Estimates for ideal, clean interfaces

Compound & Theory & Remark & Work of separation [J/m²] \\
\hline
Ta(110) on top of tugarinovite-structured MoO$_{2}$(−101) & ML-predicted r2SCAN+rVV10 & this method has passed no lab check, and failed one on pairs that react & 3.95 \\
P63/mmc Ti2GaN(0001) on Fm-3m HoS(100) & ML-predicted r2SCAN+rVV10 & - & 2.29 \\
tetragonal Pt$_{2}$Si(101)/orthorhombic BeSiN$_{2}$(010) stack & ML-predicted r2SCAN+rVV10 & this method failed a lab check: work of separation & 1.77 \\
Pnma LaYO3(100) on Fd-3m Mg2GeO4(110) & ML-predicted r2SCAN+rVV10 & - & 2.77 \\